Approximate values from a learned model for real and hypothetical materials:

We ran ML-RPBE on the (10-14) rhombohedral EuSn3Rh2S2 surface (R3m) and found that its E_ads(S) from RPBE is -0.64 eV.
When the (110) cubic Ir16S7 surface (I-43m) is calculated with ML-RPBE, the E_ads(S) from RPBE is -1.38 eV.